Machine-learning estimates, not calculations

{"compound": "ZnO", "space_group": "P63mc", "system": "P migration by the vacancy mechanism, wurtzite, on O's site, paired with a vacancy of O, charge -1", "method": "surrogate r2SCAN", "migration barrier [eV]": 2.85}